Surrogate-model predictions

ML-HSE06 gives the Li interstitial immediately neighbouring the Co_i defect in HfO2 [Pca21] (remark: shallow levels aren't counted) a E(+2/+1) − E_VBM of 4.23 eV.
ML-predicted HSE06 gives the 1NN complex of the Mo-on-La substitution with interstitial H in hexagonal La2O3 (remark: shallow levels aren't counted) a transition level above valence band (+2/0) of 3.13 eV.
estimated HSE06 gives Si on the Ga site beside a F_Sb substitution in zinc-blende GaSb (remark: shallow levels aren't counted) a +1/-1 level relative to the VBM of 0.42 eV.
surrogate HSE06 predicts that a cobalt interstitial beside fluorine on the oxygen site in c-In2O3 (remark: shallow levels aren't counted) has a ε(+3/+2) referenced to the valence band edge of 1.52 eV.
ML-predicted HSE06 gives an empty Si lattice site paired with a single Ga atom replacing Zr at nearest-neighbour distance in ZrSiO4 [I41/amd] (remark: shallow levels aren't counted) a E(-1/-2) − E_VBM of 2.56 eV.
ML-predicted HSE06 gives the S_P-N_i pair in zinc-blende InP [F-43m] (remark: shallow levels aren't counted) a location of ε(+1/0) above the valence band edge of 0.28 eV.
ML-predicted HSE06 gives the nearest-neighbour configuration of a single Be interstitial and a vacancy left by a missing O atom in InGaZnO4 [P2/m] (an ordered alloy) (remark: shallow levels aren't counted) a +4/+2 level, VBM-referenced of 1.68 eV.
estimated HSE06 gives the Be_i-Cu_i complex in α-quartz SiO2 (remark: shallow levels aren't counted) a +3/+1 level relative to the VBM of 3.08 eV.